Estimates from a network trained on simulations for possibly hypothetical materials (not first-principles results).

[ML-r2SCAN with HSE06 band edges] tetragonal Ba2MgSi2O7, P-for-O substitution (remark: further charges may be stable): trap level Et − Ev (0/−) = 3.35 eV